Estimated by a model fitted to DFT

Within ML-estimated HSE06, the nearest-neighbour pair of a vacancy on the In sublattice and the V_In defect in bixbyite In2O3 is found to have a binding energy for E_F pinned at the conduction band's bottom of -0.53 eV.